Learned estimates of DFT results

When Zn3P2O3S4 [I222] is calculated with ML-HSE06, the estimated band gap is 3.75 eV.